Q: What does ML-r²SCAN give for La2Pt3GaSi4 [P4/m]?
A: The elastic constant (C44) is 70.2 GPa.

Task: estimate the ML-r²SCAN+U result for Cu3Mn3S2O16 [Cm].
Answer: states at the Fermi level 0.120 per eV per atom

Task: estimate the ML-r²SCAN result for Ni2AgAl3 [P4/mmm].
Answer: cohesive energy with spin-orbit coupling 4.28 eV/atom

Task: estimate the ML-r²SCAN result for ScAgC2 [P63/mmc].
Answer: interband ε2 (5 eV) 6.05

Q: What does ML-HSE06 + spin-orbit coupling give for a Si0.375Ge0.625/Ge heterostructure, strained to Si0.75Ge0.25 (110)?
A: The predicted first layer's gap is 0.76 eV.

Q: What does ML-r²SCAN give for Y2MgGe2 [P4/mbm]?
A: The reflectance (550 nm) is 48.3 %.

Q: What does ML-r²SCAN give for Zr6RhSn2 [P-62m]?
A: The cohesive energy is 5.72 eV/atom.

Task: estimate the ML-r²SCAN result for Si2Ni6Pt3Rh7 [P321].
Answer: spin polarisation at Fermi level -41 %